Compound	Space group	Case	Method	Mode-heat-capacity-weighted average anharmonic linewidth as a percentage of frequency
GaAs₂	P2₁/c	at 300 K	ML-r2SCAN	0.70